"Cu5P3O12F","ML-estimated characteristic Debye temperature","470 K"
"SrAg2GeSe2S2","ML-estimated characteristic Debye temperature","190 K"
"Nb7Zn8Ru3","ML-estimated characteristic Debye temperature","540 K"
"Rb7Ga13","ML-estimated characteristic Debye temperature","220 K"
"Mo0.98Re0.02","ML-estimated characteristic Debye temperature","440 K"
"La3Ge2Al3","ML-estimated characteristic Debye temperature","330 K"